ML-r2SCAN gives monoclinic Sm<sub>9</sub>Zr<sub>3</sub>Cd<sub>2</sub>Au<sub>3</sub>O<sub>26</sub> in P2/m a high-frequency relative permittivity of 4.87.